Machine-learning estimates, not calculations

compound  symmetry  case  functional  remark  result
monoclinic HfO2  P21/c  C on O's site next to Na on Hf's site  ML-predicted HSE  shallow levels aren't counted  E(-5/-3) - E_VBM 4.23 eV
C  Fd-3m  B–vacancy pair  ML-estimated HSE  -  pair binding energy for B_C (q = -1) + V_C (q = -2) ⇌ (B_C–V_C) (q = -3) (> 0 is attractive) 1.3 eV
4H-SiC  -  substitutional Sb on the C site adjacent to substitutional Ti on the Si site  estimated HSE  -  pair binding energy for Sb_C (q = +2) + Ti_Si (q = 0) ⇌ (Sb_C–Ti_Si) (q = +2) (> 0 is attractive) 0.74 eV
bixbyite In2O3  Ia-3  La on In's site next to S on O's site  ML-predicted HSE  -  pair binding energy for La_In (q = 0) + S_O (q = 0) ⇌ (La_In–S_O) (q = 0) (> 0 is attractive) -0.12 eV